tetragonal ZnSiTeO6 (space group P42nm) by ML-r²SCAN => k²_max (thickness-shear mode) 0.1 %
orthorhombic NiV5ZrBO12 (space group Cmc21) by ML-r²SCAN+U and HSE06 => k²_max (thickness-shear mode) 1.3 %
orthorhombic Ga2S3 (gallium(III) sulfide) (space group Imm2) by ML-r²SCAN+rVV10 and r²SCAN => k²_max (thickness-shear mode) 2.6 %
monoclinic V2Ta2Ge3B7ClO23 (space group Pc) by ML-r²SCAN+U and HSE06 => k²_max (thickness-shear mode) 1.3 %
triclinic WTa2SiO6 (space group P1) by ML-r²SCAN+U and HSE06 => k²_max (thickness-shear mode) 5.5 %
BiGaTe (space group Pm) by ML-r²SCAN+rVV10 and r²SCAN => k²_max (thickness-shear mode) 2.3 %
S2ZrO8 (space group Pmn21) by ML-r²SCAN => k²_max (thickness-shear mode) 0.4 %
cubic Cr4BiAgSe8 (space group F-43m) by ML-r²SCAN and HSE06 => k²_max (thickness-shear mode) 0.4 %
orthorhombic MgBa2SbAs (space group Cmc21) by ML-r²SCAN+rVV10 and r²SCAN => k²_max (thickness-shear mode) 5.9 %
triclinic WV2GeO6 (space group P1) by ML-r²SCAN+U and HSE06 => k²_max (thickness-shear mode) 12.7 %
tetragonal Mg4AsPO (space group I4mm) by ML-r²SCAN => k²_max (thickness-shear mode) 1.5 %
triclinic V2SeSiO6 (space group P1) by ML-r²SCAN+U and HSE06 => k²_max (thickness-shear mode) 11.4 %
trigonal VGa3Sr3Si2O14 (space group P321) by ML-r²SCAN+U and HSE06 => k²_max (thickness-shear mode) 5.5 %
tetragonal Al2ZnSiN4 (space group I-42m) by ML-r²SCAN => k²_max (thickness-shear mode) 1.4 %
orthorhombic ZrCr2O8 (space group Pmn21) by ML-r²SCAN => k²_max (thickness-shear mode) 1.0 %
monoclinic PrKGeS4 (space group P21) by ML-r²SCAN+rVV10 and r²SCAN => k²_max (thickness-shear mode) 2.1 %
trigonal ZnHg2S3 (space group P3m1) by ML-r²SCAN => k²_max (thickness-shear mode) 5.7 %
monoclinic CoLaCaTeO6 (space group Pc) by ML-r²SCAN+U and HSE06 => k²_max (thickness-shear mode) 1.1 %
tetragonal Al2SrF8 (space group I422) by ML-r²SCAN => k²_max (thickness-shear mode) 0.4 %
monoclinic InPrK6SiSe8 (space group P21) by ML-r²SCAN+rVV10 and r²SCAN => k²_max (thickness-shear mode) 2.6 %
rhombohedral CdSc2TeO6 (space group R3) by ML-r²SCAN => k²_max (thickness-shear mode) 7.1 %
tetragonal Sr4Sb2S (space group I-42d) by ML-r²SCAN+rVV10 and r²SCAN => k²_max (thickness-shear mode) 2.4 %
monoclinic Zn(IO3)2 (zinc iodate) (space group P21) by ML-r²SCAN => k²_max (thickness-shear mode) 23.9 %
tetragonal BaSe3 (barium triselenide) (space group P-421m) by ML-r²SCAN+rVV10 and r²SCAN => k²_max (thickness-shear mode) 1.1 %